| Crystal | Theory | Remark | Formation energy per atom (E<sub>form</sub>) [eV per atom] |
|---|---|---|---|
| melt-quenched amorphous La<sub>28.4</sub>Al<sub>11.6</sub>O<sub>60</sub> | ML-r2SCAN+rVV10 | a learned potential made the glass | -3.6 |
| melt-quenched amorphous Si<sub>25.8</sub>Al<sub>7.6</sub>P<sub>1</sub>O<sub>65.6</sub> | ML-r2SCAN+rVV10 | a learned potential made the glass | -3.0 |
| amorphous As24Sb8Sn8Se60 | ML-r2SCAN+rVV10 | a learned potential made the glass | -0.1 |
| a-CoNiAl (atomic ratio Co:Ni:Al = 68:22:10) | ML-r²SCAN | a learned potential made the glass | 0.0 |
| a-MnFeB (atomic ratio Mn:Fe:B = 39:35:26) | ML-r²SCAN | a learned potential made the glass | 0.0 |
| melt-quenched amorphous Y<sub>24.8</sub>La<sub>15.2</sub>O<sub>60</sub> | ML-r2SCAN+rVV10 | a learned potential made the glass | -3.7 |
| melt-quenched amorphous Ta<sub>22.5</sub>Hf<sub>4.8</sub>Sc<sub>2.7</sub>O<sub>70</sub> | ML-r2SCAN+rVV10 | a learned potential made the glass | -3.2 |
| melt-quenched amorphous Te<sub>22.7</sub>Al<sub>12.8</sub>O<sub>64.5</sub> | ML-r2SCAN+rVV10 | a learned potential made the glass | -1.8 |
| a-YFe (atomic ratio Y:Fe = 56:44) | ML-r²SCAN | a learned potential made the glass | 0.2 |
| amorphous O61Al39 oxide | ML-r2SCAN+rVV10 | a learned potential made the glass | -2.4 |
| amorphous C₁₉Se₆₄O₄H₁₃ (at.%, mass density 2.374 g cm⁻³) | ML-r2SCAN+rVV10 | a learned potential made the glass | 0.1 |
| melt-quenched amorphous Sn<sub>25</sub>Zn<sub>8.9</sub>W<sub>1.8</sub>O<sub>64.3</sub> | ML-r2SCAN+rVV10 | a learned potential made the glass | -1.7 |
| amorphous In55Zn27Ga18 oxide | ML-r2SCAN+rVV10 | a learned potential made the glass | -1.8 |
| amorphous Ag10Te90 | ML-r2SCAN+rVV10 | a learned potential made the glass | 0.1 |
| amorphous Ag46Pb31Ga23 oxide | ML-r2SCAN+rVV10 | a learned potential made the glass | -1.2 |
| amorphous Ge90La10 | ML-r²SCAN | a learned potential made the glass | 0.0 |
| melt-quenched amorphous AsSbTe (atomic ratio As:Sb:Te = 17:53:30) | ML-r2SCAN+rVV10 | a learned potential made the glass | 0.1 |
| melt-quenched amorphous Zr<sub>13.8</sub>La<sub>13.8</sub>B<sub>9.7</sub>O<sub>62.8</sub> | ML-r2SCAN+rVV10 | a learned potential made the glass | -3.5 |
| melt-quenched amorphous AsSbTeSe (atomic ratio As:Sb:Te:Se = 34:11:31:24) | ML-r2SCAN+rVV10 | a learned potential made the glass | 0.0 |
| amorphous Ge23Sb25Te33Se19 | ML-r2SCAN+rVV10 | a learned potential made the glass | 0.0 |
| melt-quenched amorphous La–Al–O–N (30.8 at.% La, 13.2 at.% Al, 35.8 at.% O and 20.1 at.% N) | ML-r2SCAN+rVV10 | a learned potential made the glass | -2.7 |
| amorphous In52Sn20W15Al13 oxide | ML-r2SCAN+rVV10 | a learned potential made the glass | -2.0 |
| melt-quenched amorphous Ga<sub>24.7</sub>Zr<sub>12.7</sub>O<sub>62.5</sub> | ML-r2SCAN+rVV10 | a learned potential made the glass | -2.6 |
| amorphous In72Nb18Zn10 oxide | ML-r2SCAN+rVV10 | a learned potential made the glass | -2.0 |
| a-TaHfNi (atomic ratio Ta:Hf:Ni = 45:37:18) | ML-r²SCAN | a learned potential made the glass | 0.0 |
| amorphous Ge34As24Se42 | ML-r2SCAN+rVV10 | a learned potential made the glass | -0.1 |
| melt-quenched amorphous Si–Zr–Al–O–N (30.2 at.% Si, 3.7 at.% Zr, 3 at.% Al, 44.8 at.% O and 18.3 at.% N) | ML-r2SCAN+rVV10 | a learned potential made the glass | -2.4 |
| a-WCoSi (atomic ratio W:Co:Si = 61:34:5) | ML-r²SCAN | a learned potential made the glass | 0.3 |
| melt-quenched amorphous Al<sub>34.7</sub>Mg<sub>3.6</sub>Hf<sub>2</sub>O<sub>59.7</sub> | ML-r2SCAN+rVV10 | a learned potential made the glass | -3.2 |
| amorphous Al72Hf28 oxynitride with 46% N | ML-r2SCAN+rVV10 | a learned potential made the glass | -2.4 |
| melt-quenched amorphous B<sub>17.9</sub>Al<sub>15.6</sub>Nb<sub>4.6</sub>O<sub>61.8</sub> | ML-r2SCAN+rVV10 | a learned potential made the glass | -2.8 |
| amorphous K58Hf42 oxide | ML-r2SCAN+rVV10 | a learned potential made the glass | -2.9 |